hexagonal Hf [P6_3/mmc], Bi as a dilute alloying solute / ML-r2SCAN / heat of solution from its element -0.21 eV
a-Ta2O5-GeO2 (molar ratio 34.2:65.8) / ML-r2SCAN with HSE06's shift (remark: a learned potential made the glass; this method failed a lab check) / estimated Tauc gap 4.98 eV
Bi [R-3m], dilute Cr solute / ML-r2SCAN+rVV10 / heat of solution from its element 1.63 eV
GaAlSb2 [I-42d], Al and Ga on each other's sites, charge: 0 / ML-r2SCAN+rVV10 / energy to exchange two nearby atoms 0.05 eV
junction between GaAs0.5Sb0.5 and InAs on a (110) GaSb substrate / ML-HSE06+SOC (remark: this method failed a lab check) / hole barrier from the first layer into the second 0.44 eV
NaInSnTeSe6 [C2] / ML-r2SCAN+rVV10 / energy of formation -0.53 eV per atom
monoclinic BaSnSb2S6 [P2_1/c], (11-1) face, from the bulk band edges / ML-r2SCAN+rVV10 / ionization potential 5.31 eV
orthorhombic La4As2Se3 [Immm], at a temperature of 300 K / ML-r2SCAN+rVV10 / isotopically pure lattice thermal conductivity 5.6 W/(m K)
MgInN [P4/nmm], neutral N vacancy, N-rich / ML-r2SCAN / defect formation energy 0.93 eV
trigonal BaCa5Co2P5 [P3_221] / ML-r2SCAN+rVV10 / estimated band gap 0.07 eV
a-S73As27 / ML-r2SCAN+D3 (remark: a learned potential made the glass) / estimated gap without tail states 2.16 eV
PdTe(10-10) on top of Na2Se(111) / ML-r2SCAN+rVV10 (remark: this method failed a lab check) / work of separation 0.32 J/m²